Approximate values from a learned model for materials that may not exist (not calculations):

At the ML-r2SCAN with HSE06's shift level, amorphous La35Al35Y17Ti13 oxide (remark: a learned potential made the glass; this method failed a lab check) shows an estimated Tauc optical gap of 4.76 eV.
At the ML-r2SCAN on a learned potential's paths level, Va_Rh migration in CaSe3Rh4 [Pmmm, No. 47] (path: the easiest) shows a migration energy barrier of 1.54 eV.
According to ML-r2SCAN+rVV10 with HSE06 band edges, tetragonal PdSe(100) with an orthorhombic Ca3AsN(110) overlayer has a hole barrier from Ca3AsN into PdSe of 0.57 eV.
According to ML-r2SCAN, the (310) surface of Zn2Sn2As3Sb [C2] has a surface energy per unit area of 0.63 J/m².
At the ML-r2SCAN level, Ag3PdLa2 [Pmm2, No. 25] shows a plasma frequency of 4.14 eV.
According to ML-HSE06, non-crystalline Te41Ge25Ga20As14 (remark: a learned potential made the glass) has an estimated electronic band gap ignoring tail states of 1.52 eV.
At the ML-r2SCAN level, KTcO4 [I41/a] shows an isotope-pure κph at T = 300 K, averaged over directions (BTE, r2SCAN) of 0.95 W/m-K.
At the ML-r2SCAN and r2SCAN+rVV10 level, Ba2SiSe2S2 [R3, No. 146] shows a clamped-ion dielectric permittivity ε(∞) of 4.78.
According to ML-r2SCAN+U, BiCrSnO6 [P42nm] (remark: without LO-TO splitting) has an ω_max(Γ) of 733 cm⁻¹.
According to ML-HSE06 + spin-orbit coupling, the Hg0.125Mg0.875S0.9375Se0.0625/In0.5Al0.125Ga0.375As0.25P0.75 interface, strained to GaAs (001) (remark: this method failed a lab check) has a hole barrier from Hg0.125Mg0.875S0.9375Se0.0625 into In0.5Al0.125Ga0.375As0.25P0.75 of -1.63 eV.
At the ML-r2SCAN with HSE06's shift level, non-crystalline Te37Ge29Sn28Si6 (remark: a learned potential made the glass; this method failed a lab check) shows an estimated Tauc optical gap of 0.31 eV.
At the ML-r2SCAN level, PdSr4Ba11O16 [I4/mmm, No. 139] shows an isotope-pure κph at T = 300 K, averaged over directions (BTE, r2SCAN) of 1.80 W/m-K.
At the ML-r2SCAN level, ordered In0.5Sc0.5N [Pna2_1, No. 33] shows a direction-averaged coefficient of linear thermal expansion (CLTE) at 300 K of 3.5 ppm/K.
According to ML-r2SCAN, LiCuAl2Te4 [I-4] has an E_form of -0.62 eV atom⁻¹.
According to ML-r2SCAN+rVV10, non-crystalline HfO2-Al2O3-ZnO (27.4 mol% ZnO and 14.3 mol% Al2O3, balance HfO2) (remark: a learned potential made the glass) has a Young's modulus E of 137 GPa.
According to ML-r2SCAN+rVV10, LaSeAt [R-3m, No. 166] has an E_form of -1.94 eV atom⁻¹.